According to ML-DFT (r2SCAN), Ru5Zn2AuB2 in P4/mbm has a plasma frequency of 3.8 eV.